{"formula": "Au3CrSe4 (gold chromium selenide)", "sg": "I-43m", "xc": "ML-hybrid DFT (HSE06)", "estimated VBM–CBM gap [eV]": 0.00}
{"formula": "β-Al1.25In0.25Ga0.5O3/β-Ga0.5Al1.5O3 heterojunction, coherently strained to (001)-oriented β-Ga2O3", "xc": "an ML model of a dielectric-dependent hybrid with spin–orbit coupling", "remark": "this method failed a lab check", "barrier height for electrons going from the first layer to the second layer [eV]": 0.60}
{"formula": "Al", "case": "Si at infinite dilution", "xc": "ML-DFT (r2SCAN)", "enthalpy of dissolution of the solute from its elemental form [eV]": 0.66}
{"formula": "antiperovskite Na3HTe", "xc": "ML-DFT (r2SCAN)", "modulus of elasticity in shear [GPa]": 20.2}
{"formula": "AlPt2Sb (aluminum platinum antimonide)", "sg": "Fm-3m", "xc": "ML-DFT (r2SCAN)", "resistivity ρ at 300 K [micro-ohm cm]": 34.1}
{"formula": "ordered Mg0.5Zn0.5O", "sg": "R-3m", "case": "Zn-on-Mg antisite, at the defect's most favorable μ limit", "xc": "ML-r2SCAN with HSE06 band edges", "remark": "further charges may be stable", "defect formation energy with EF halfway between the VBM and CBM [eV]": 0.27}
{"formula": "Ti2Pt intermetallic", "sg": "P4_2/mnm", "xc": "ML-r2SCAN, quasi-harmonic to first order", "mean linear thermal expansion coefficient at 300 K from r2SCAN [10⁻⁶/K]": 7.9}
{"formula": "VSi2 on an InAlP2(001) substrate", "xc": "ML-DFT (r2SCAN)", "interface energy per unit area [J/m²]": 1.49}
{"formula": "cubic Rb3AuO(110)/cubic BP(110)", "xc": "ML-r2SCAN+rVV10", "remark": "this method failed a lab check", "interfacial work of separation [J/m²]": 0.52}
{"formula": "V10Si6B (10-11)", "sg": "P-31m", "xc": "an ML model of the study of adsorption in HSE06+D4 (starting from r2SCAN's structures)", "energy of adsorption of CO from the D4-corrected HSE06 hybrid functional [eV]": -2.67}
{"formula": "CuAl2S4 (copper aluminum sulfide)", "sg": "P-42m", "xc": "ML-DFT (r2SCAN)", "ωp [eV]": 2.05}
{"formula": "Re3B on InGaP2(001)", "xc": "ML-DFT (r2SCAN)", "interface energy per unit area [J/m²]": 1.40}
{"formula": "amorphous B81S19 oxide", "xc": "ML-DFT (r2SCAN)", "remark": "a learned potential made the glass", "static relative permittivity εr": 4.01}
{"formula": "TaB2 on ZnO(000-1)", "xc": "ML-r2SCAN with HSE06 band edges", "remark": "this method failed a lab check", "ΦBn [eV]": 0.02}
{"formula": "PtVSe2 (platinum vanadium selenide)", "sg": "P6_3/mmc", "xc": "ML-DFT (r2SCAN)", "incompressibility [GPa]": 104}
{"formula": "SnCs4Ge6Si2", "sg": "Cm", "xc": "ML-DFT (r2SCAN)", "heat of formation [eV atom⁻¹]": -0.21}